{"compound": "triclinic Ti4Sn14IrAsO40", "space_group": "P-1", "method": "ML-r²SCAN", "hole mass [m_e]": 8}
{"compound": "a-Si0.9La0.1Ox", "method": "ML-r²SCAN", "remark": "a learned potential made the glass", "static dielectric constant": 5.2}
{"compound": "C4H16N2O8S2Zn", "space_group": "C2/m", "method": "ML-r²SCAN+rVV10", "electron effective mass [m_e]": 1.0}
{"compound": "P-4m2 InGaAs2(112) [zincblende (110)] on Fm-3m RbCl(110)", "method": "ML-r²SCAN+rVV10", "remark": "this method failed a lab check", "work of separation [J/m²]": 0.4}
{"compound": "orthorhombic bilayer calcium ruthenate", "space_group": "Ccce", "method": "ML-HSE", "predicted band gap [eV]": 0.1}
{"compound": "a-Al0.42Zr0.33Si0.25O1.79", "method": "ML-r²SCAN with HSE06's shift", "remark": "a learned potential made the glass; this method failed a lab check", "predicted Tauc gap [eV]": 5.6}
{"compound": "ZnSiO3", "space_group": "Imma", "system": "(112) surface", "method": "ML-r²SCAN", "ionization potential [eV]": 7.2}
{"compound": "KNbO3/BaxPb1−xHfO3 (x = 0.5) interface, strained to KTaO3 (001)", "method": "an ML model of a dielectric-dependent hybrid+SOC", "remark": "this method failed a lab check", "hole barrier from the first layer into the second [eV]": -0.6}
{"compound": "monoclinic Y8MnTi3Sc3AlO24", "space_group": "Cc", "method": "ML-r²SCAN", "formation energy [eV/atom]": -3.6}
{"compound": "cubic SrCl2 (110)/rhombohedral CaSnF6 (01-12)", "method": "ML-r²SCAN+rVV10", "remark": "this method failed a lab check", "work of separation [J/m²]": 0.5}
{"compound": "monoclinic Fe8GeGa2", "space_group": "C2/m", "method": "ML-r²SCAN", "formation energy [eV/atom]": 0.0}
{"compound": "tetragonal Ta2Ni (211)/orthorhombic BaTiO3 (100)", "method": "ML-r²SCAN+rVV10", "remark": "this method failed a lab check", "work of separation [J/m²]": 2.9}
{"compound": "hexagonal Li5NbO4", "space_group": "P63/mmc", "method": "ML-r²SCAN", "remark": "without LO-TO splitting", "highest zone-center phonon [cm-1]": 745}
{"compound": "monoclinic V8Fe3Te12S4", "space_group": "C2", "system": "neutral Va_Fe center, Fe-rich", "method": "ML-r²SCAN", "formation energy [eV]": 0.5}
{"compound": "YNi2Cu3", "space_group": "Pmn21", "system": "(010) surface", "method": "ML-r²SCAN", "adsorption energy of OH by r2SCAN [eV]": -2.0}
{"compound": "hexagonal BeO (11-20)/tetragonal Bi2O2Te (101)", "method": "ML-r²SCAN+rVV10", "remark": "this method failed a lab check", "work of separation [J/m²]": 0.4}
{"compound": "(010) monoclinic MnBi3 surface", "space_group": "P21/c", "method": "an ML model of the study of adsorption in HSE06+D4 (starting from r²SCAN's structures)", "adsorption energy of CO by HSE06+D4 [eV]": -0.5}
{"compound": "(001) tetragonal SmTiGe surface", "space_group": "I4/mmm", "method": "ML-r²SCAN", "work function [eV]": 2.7}
{"compound": "(110) tetragonal LiMgAsAl surface", "space_group": "P4mm", "method": "ML-GGA-PBEsol", "surface energy [J/m2]": 0.6}
{"compound": "orthorhombic Al9Fe16Si5C3", "space_group": "Cmm2", "method": "ML-r²SCAN", "mean linear thermal expansion at 300 K [ppm/K]": 10}
{"compound": "tetragonal Cd2GeSiP4", "space_group": "I-4", "system": "Al_Ge center", "method": "ML-HSE", "remark": "further charges may be stable", "transition level above valence band (0/-1) [eV]": 0.0}
{"compound": "amorphous Zr73N21W6 at 3.236 g/cm³", "method": "ML-r²SCAN+rVV10", "remark": "a learned potential made the glass", "formation energy [eV/atom]": -0.3}
{"compound": "(010) orthorhombic Tb2Pd3Sn5 surface", "space_group": "Cmc21", "method": "ML-r²SCAN", "work function [eV]": 4.3}
{"compound": "a-W0.5Ta0.5O2.75", "method": "ML-r²SCAN with HSE06's shift", "remark": "a learned potential made the glass; this method failed a lab check", "predicted Tauc gap [eV]": 4.1}